Machine-learning estimates, not calculations

Calculations on tetragonal Ta₂B(101) grown on hexagonal LaZn₅(0001) with estimated r2SCAN+rVV10 yield a work of separation per unit area of 3.6 J/m^2.
With estimated r2SCAN+rVV10, we obtain for rock-salt NbN(100) grown on rhombohedral CaCN₂(11-20) (remark: this method failed a lab check: work of separation) a work of separation per unit area of 1.1 J/m^2.
Calculations on tetragonal Ba₂PbO₄(110) grown on hexagonal NaO(10-10) with estimated r2SCAN+rVV10 yield a work of separation per unit area of 1.2 J/m^2.
Calculations on cubic Ca(111) grown on orthorhombic Mo₂C(101) with estimated r2SCAN+rVV10 yield a work of separation per unit area of 2.4 J/m^2.
With estimated r2SCAN+rVV10, we obtain for Pnma IrGe(001) on Pm-3n Nb3Au(100) a work of separation per unit area of 4 J/m^2.
Calculations on R-3m Sb(01-15) on Cmc21 MoP2(010) with estimated r2SCAN+rVV10 yield a work of separation per unit area of 0.7 J/m^2.
Calculations on Fm-3m Co2MnSi(110) on P-4m2 Si3Ge(112) [diamond structure (110)] with estimated r2SCAN+rVV10 (remark: this method failed a lab check: work of separation) yield a work of separation per unit area of 3.3 J/m^2.
Calculations on TiO₂(110) (P4₂/mnm) grown on t-HfO₂(101) with estimated r2SCAN+rVV10 yield a work of separation per unit area of 1.8 J/m^2.
Calculations on hexagonal V₂AlC(0001) grown on monoclinic MoO₂(010) with estimated r2SCAN+rVV10 yield a work of separation per unit area of 4.6 J/m^2.
Calculations on CsCl-type HoRh(100) grown on NaCl-type NaI(100) with estimated r2SCAN+rVV10 (remark: this method failed a lab check: work of separation) yield a work of separation per unit area of 0.7 J/m^2.
With estimated r2SCAN+rVV10, we obtain for Pm-3m NbIr3(100) on Pnma CaZrO3(010) (remark: this method failed a lab check: work of separation) a work of separation per unit area of 2.9 J/m^2.
Calculations on tetragonal CdZnTe₂(001) [zincblende (100)] grown on orthorhombic ZnCl₂(010) with estimated r2SCAN+rVV10 yield a work of separation per unit area of 0.7 J/m^2.
Calculations on hexagonal MoP(10-10) grown on hexagonal YCu₅(10-10) with estimated r2SCAN+rVV10 yield a work of separation per unit area of 3.3 J/m^2.
With estimated r2SCAN+rVV10, we obtain for rhombohedral MoB₂(10-14) grown on cubic HoTl(111) a work of separation per unit area of 2.6 J/m^2.
Calculations on orthorhombic perovskite GdGaO₃(001) grown on cubic AlP(110) with estimated r2SCAN+rVV10 yield a work of separation per unit area of 2.1 J/m^2.
With estimated r2SCAN+rVV10, we obtain for cubic LaN(100) grown on cubic AlAs(100) a work of separation per unit area of 1.6 J/m^2.
Calculations on Cu(111) on Zr-ended SrZrO3(010) (orthorhombic perovskite structure) with estimated r2SCAN+rVV10 (remark: this method failed a lab check: a work of adhesion's change between two substrates) yield an interface separation energy of 1.2 J/m^2.
With estimated r2SCAN+rVV10, we obtain for R-3m Y2C(0001) on I41/amd MoB(001) a work of separation per unit area of 3.5 J/m^2.
Calculations on hexagonal C(0001) grown on polar orthorhombic ZrO₂(100) with estimated r2SCAN+rVV10 (remark: this method failed a lab check: work of separation) yield a work of separation per unit area of 0.4 J/m^2.
With estimated r2SCAN+rVV10, we obtain for trigonal HfS₂(0001) grown on wurtzite-stannite Cu₂HgSiS₄(010) a work of separation per unit area of 0.3 J/m^2.
With estimated r2SCAN+rVV10, we obtain for orthorhombic Ti₉Se₂(010) grown on rhombohedral B(01-12) (remark: this method failed a lab check: work of separation) a work of separation per unit area of 3.2 J/m^2.
With estimated r2SCAN+rVV10, we obtain for monoclinic Ta₂Te₃(20-1) grown on tetragonal Ti₅Se₄(110) a work of separation per unit area of 0.6 J/m^2.
With estimated r2SCAN+rVV10, we obtain for cubic Nb₃Pt(110) grown on orthorhombic FeAl₆(100) a work of separation per unit area of 4.3 J/m^2.
Calculations on cubic LaMg₂(100) grown on hexagonal Re(10-11) with estimated r2SCAN+rVV10 yield a work of separation per unit area of 3.1 J/m^2.